| Crystal | Symmetry | System | Theory | Remark | Result |
|---|---|---|---|---|---|
| NiIn | Pm-3m | (1 1 0) slab | an ML model of the study of adsorption in HSE06+D4 (starting from r²SCAN's structures) | - | energy change on oxygen adsorption using the HSE06 hybrid functional with Grimme's D4 dispersion 0.8 eV |
| TlAgS2 | R-3m | (10-11) slab | ML-r2SCAN | - | vacuum work function 5.1 eV |
| β-Al0.5In0.5GaO3/β-Al0.75Ga1.25O3 on β-Al1.5In0.25Ga0.25O3(010) | - | - | an ML model of a dielectric-dependent hybrid + spin-orbit coupling | this method failed a lab check | CBO (β-Al0.75Ga1.25O3 − β-Al0.5In0.5GaO3) 1.0 eV |
| Mg0.1875Cd0.125Zn0.6875O/Mg0.375Cd0.125Zn0.5O heterojunction, strained to Mg0.3125Zn0.6875O (10−10) | - | - | ML-HSE06 + spin-orbit coupling | this method failed a lab check | VBO (Mg0.1875Cd0.125Zn0.6875O − Mg0.375Cd0.125Zn0.5O) 0.2 eV |
| Ce2Cu2Cd | C2/m | (1 0 0) slab | ML-r2SCAN | - | r²SCAN adsorption energy of O -3.0 eV |
| ZrZn in contact with N-terminated diamond(001) | - | - | ML-r²SCAN with HSE06 band edges | this method failed a lab check | Schottky barrier height for electrons 3.6 eV |
| Sr-ended SrZrO3(010)/Bi(0001) interface | - | - | ML-r²SCAN+rVV10 | this method failed a lab check | separation work 0.4 J/m² |
| MgSi2Sn3HgP8 | P321 | P vacancy, in the growth that favours it most | ML-r²SCAN+rVV10 with HSE06 band edges | further charges may be stable | formation energy (EF = Eg/2) 1.6 eV |
| ZnInAsS | R-3 | - | ML-r2SCAN | - | predicted VBM–CBM gap 0.7 eV |
| YP4 | P4/mbm | - | ML-r2SCAN | - | resistivity ρ at 300 K 64 μΩ cm |
| Ba11La3Ge6Ru4O37 | P1 | - | ML-HSE06 | - | predicted VBM–CBM gap 2.1 eV |
| ZnF2 | P42/mnm | (111) surface, from the bulk band edges | ML-HSE06 | - | valence band maximum below the vacuum level 10.0 eV |
| Sc6Ga5Sb | Cmmm | - | ML-r2SCAN | - | elastic shear modulus 33 GPa |
| orthorhombic BaB2Se6(001)/cubic Ho2O3(110) interface | - | - | ML-r²SCAN+rVV10 with HSE06 band edges | 4f levels left out | VBO (BaB2Se6 − Ho2O3) 0.9 eV |
| Sm2Ti2O7 | Fd-3m | (110) surface | ML-r2SCAN | 4f levels left out | valence band maximum below the vacuum level 5.9 eV |
| glassy (ZrO2)0.457(SiO2)0.4(Sc2O3)0.143 | - | - | ML-r²SCAN+rVV10 | a learned potential made the glass | mass density (ρ) 4.0 g cm⁻³ |